Machine-learning estimates, not calculations

Compound; Space group; Case; Functional; Result
beta-Ga2O3; C2/m; vacancy-Li pair (V_Ga–Li_i); ML-estimated HSE06; pairing energy for neutral pair from neutral constituents (> 0 is attractive) 4.49 eV
sinoite (Si2N2O); -; Mg-Sn pair (Mg_Si–Sn_Si); estimated HSE06; pairing energy for (Mg_Si–Sn_Si)′′′′ formed from Mg_Si′′ + Sn_Si′′ (> 0 is attractive) -1.62 eV
HfO2; Pca21; Y on Hf's site next to interstitial F; ML-predicted HSE06; pairing energy for neutral pair from neutral constituents (> 0 is attractive) 0.95 eV
rutile TiO2; P42/mnm; Zr on Ti's site next to interstitial Li; estimated HSE06; pairing energy for Fermi level at the host's own trapped hole's level (> 0 is attractive) -0.11 eV